Q: What does ML-HSE06 + spin-orbit coupling give for the In0.25Ga0.75As0.1875P0.8125/Al0.25Ga0.75As0.75Sb0.25 interface on GaP(001) (remark: this method failed a lab check)?
A: The hole barrier from the first layer into the second is -0.72 eV.

Task: estimate the ML-HSE06 + spin-orbit coupling result for ZnSe/In0.25Ga0.75As0.0625P0.9375 on GaP(001) (remark: this method failed a lab check).
Answer: hole barrier from the first layer into the second -0.39 eV

Task: estimate the ML-HSE06 + spin-orbit coupling result for the AlAsP (P fraction 0.25)/GaAs0.3125P0.4375Sb0.25 interface on GaAs(001) (remark: this method failed a lab check).
Answer: hole barrier from the first layer into the second -0.85 eV

Task: estimate the ML-HSE06 + spin-orbit coupling result for the AlGaAs (Al fraction 0.125)/AlAsP (P fraction 0.25) interface on GaAs0.6875P0.3125(001) (remark: this method failed a lab check).
Answer: hole barrier from the first layer into the second 0.67 eV

Task: estimate the ML-HSE06 + spin-orbit coupling result for In0.25Al0.75N/Al0.0625Ga0.9375N on GaN(0001) (remark: this method failed a lab check).
Answer: hole barrier from the first layer into the second -0.11 eV

Q: What does ML-HSE06 + spin-orbit coupling give for the Al0.0625Ga0.9375As0.5625Sb0.4375/AlGaSb (Al fraction 0.5) interface on InAs0.9375Sb0.0625(001) (remark: this method failed a lab check)?
A: The hole barrier from the first layer into the second is 0.10 eV.

Q: What does ML-HSE06 + spin-orbit coupling give for the In0.5Al0.0625Ga0.4375As/ZnMgSe (Zn fraction 0.1875) interface on AlSb(001) (remark: this method failed a lab check)?
A: The hole barrier from the first layer into the second is 1.52 eV.

Q: What does ML-HSE06 + spin-orbit coupling give for the GaP/GaAsP (P fraction 0.4375) interface on Ge(001) (remark: this method failed a lab check)?
A: The hole barrier from the first layer into the second is -0.15 eV.

Task: estimate the ML-HSE06 + spin-orbit coupling result for In0.75Al0.25P/Al0.25Ga0.75As0.625Sb0.375 on InAs0.875P0.125(001) (remark: this method failed a lab check).
Answer: hole barrier from the first layer into the second -0.65 eV

Task: estimate the ML-HSE06 + spin-orbit coupling result for Hg0.6875Zn0.3125Se0.125Te0.875/Hg0.375Cd0.625S0.3125Te0.6875 on CdTe(001) (remark: this method failed a lab check).
Answer: hole barrier from the first layer into the second 0.25 eV

Task: estimate the ML-HSE06 + spin-orbit coupling result for the InGaP (In fraction 0.375)/AlGaAs (Al fraction 0.125) interface on GaAs(110) (remark: this method failed a lab check).
Answer: hole barrier from the first layer into the second -0.38 eV

Q: What does ML-HSE06 + spin-orbit coupling give for Al0.25Ga0.75As/In0.3125Ga0.6875As0.9375P0.0625 on InP(001) (remark: this method failed a lab check)?
A: The hole barrier from the first layer into the second is -0.03 eV.

Q: What does ML-HSE06 + spin-orbit coupling give for the SiGe (Ge fraction 0.3125)/Si0.4375Ge0.46875Sn0.09375 interface on Ge(110) (remark: this method failed a lab check)?
A: The hole barrier from the first layer into the second is -0.20 eV.

Task: estimate the ML-HSE06 + spin-orbit coupling result for the AlInAs (Al fraction 0.125)/Zn0.3125Mg0.6875S0.875Te0.125 interface on GaAs(110) (remark: this method failed a lab check).
Answer: hole barrier from the first layer into the second 1.73 eV

Task: estimate the ML-HSE06 + spin-orbit coupling result for the GaPSb (Sb fraction 0.625)/InGaAs (In fraction 0.875) interface on GaAs(001) (remark: this method failed a lab check).
Answer: hole barrier from the first layer into the second 0.33 eV

Task: estimate the ML-HSE06 + spin-orbit coupling result for Al0.8125Ga0.1875Sb/In0.3125Al0.6875As0.25Sb0.75 on InP(001) (remark: this method failed a lab check).
Answer: hole barrier from the first layer into the second 0.05 eV

Task: estimate the ML-HSE06 + spin-orbit coupling result for the In0.25Al0.0625Ga0.6875Sb/InGaAs (In fraction 0.25) interface on CdS0.5Te0.5(001) (remark: this method failed a lab check).
Answer: hole barrier from the first layer into the second 0.32 eV

Task: estimate the ML-HSE06 + spin-orbit coupling result for the InAlN (In fraction 0.125)/GaN interface on ZnO(0001) (remark: this method failed a lab check).
Answer: hole barrier from the first layer into the second -0.43 eV

Q: What does ML-HSE06 + spin-orbit coupling give for the InGaAs (In fraction 0.1875)/GaAs interface on InP(001) (remark: this method failed a lab check)?
A: The hole barrier from the first layer into the second is -0.06 eV.

Q: What does ML-HSE06 + spin-orbit coupling give for the In0.625Al0.375As0.5Sb0.5/AlGaSb (Al fraction 0.375) interface on In0.0625Al0.9375Sb(001) (remark: this method failed a lab check)?
A: The hole barrier from the first layer into the second is -0.26 eV.

Q: What does ML-HSE06 + spin-orbit coupling give for the InAsP (P fraction 0.375)/AlGaSb (Al fraction 0.375) interface on InAs(001) (remark: this method failed a lab check)?
A: The hole barrier from the first layer into the second is -0.56 eV.

Q: What does ML-HSE06 + spin-orbit coupling give for In0.6875Al0.3125P/Ge on GaAs(110) (remark: this method failed a lab check)?
A: The hole barrier from the first layer into the second is -1.07 eV.

Q: What does ML-HSE06 + spin-orbit coupling give for the InGaP (In fraction 0.9375)/In0.125Ga0.875As0.375Sb0.625 interface on GaAs(001) (remark: this method failed a lab check)?
A: The hole barrier from the first layer into the second is -1.14 eV.

Task: estimate the ML-HSE06 + spin-orbit coupling result for the Hg0.4375Mg0.5625S0.375Se0.625/ZnS0.25Se0.0625Te0.6875 interface on MgSe0.875Te0.125(001) (remark: this method failed a lab check).
Answer: hole barrier from the first layer into the second -0.90 eV

Task: estimate the ML-HSE06 + spin-orbit coupling result for the GaP/AlAsP (P fraction 0.9375) interface on Zn0.4375Mg0.5625S(110) (remark: this method failed a lab check).
Answer: hole barrier from the first layer into the second 0.57 eV

Task: estimate the ML-HSE06 + spin-orbit coupling result for Al0.875Ga0.125N/Cd0.0625Zn0.9375O on GaN(0001) (remark: this method failed a lab check).
Answer: hole barrier from the first layer into the second -0.59 eV

Q: What does ML-HSE06 + spin-orbit coupling give for the CdSTe (Te fraction 0.25)/MgSeTe (Te fraction 0.1875) interface on In0.3125Al0.6875As(001) (remark: this method failed a lab check)?
A: The hole barrier from the first layer into the second is 0.43 eV.

Q: What does ML-HSE06 + spin-orbit coupling give for the HgZnSe (Hg fraction 0.1875)/In0.5625Ga0.4375As0.625P0.375 interface on GaSb(001) (remark: this method failed a lab check)?
A: The hole barrier from the first layer into the second is -0.44 eV.

Task: estimate the ML-HSE06 + spin-orbit coupling result for the GaAsSb (Sb fraction 0.5625)/MgS interface on MgS0.1875Se0.8125(001) (remark: this method failed a lab check).
Answer: hole barrier from the first layer into the second 2.54 eV

Q: What does ML-HSE06 + spin-orbit coupling give for the InGaAs (In fraction 0.8125)/In0.25Al0.75As0.8125Sb0.1875 interface on InP(001) (remark: this method failed a lab check)?
A: The hole barrier from the first layer into the second is 0.22 eV.

Q: What does ML-HSE06 + spin-orbit coupling give for the ZnCdSe (Zn fraction 0.5625)/ZnCdTe (Zn fraction 0.4375) interface on CdSe0.5Te0.5(001) (remark: this method failed a lab check)?
A: The hole barrier from the first layer into the second is -0.45 eV.

Q: What does ML-HSE06 + spin-orbit coupling give for the In0.6875Al0.3125As0.875P0.125/GaAsSb (Sb fraction 0.8125) interface on InP(001) (remark: this method failed a lab check)?
A: The hole barrier from the first layer into the second is -0.87 eV.